Approximate values from a learned model for materials that may not exist (not simulated directly):

| Crystal | Symmetry | Case | Method | Work function Φ [eV] |
|---|---|---|---|---|
| orthorhombic HgIn2Se2 | Ibam, #72 | (110) surface | ML-r²SCAN | 4.42 |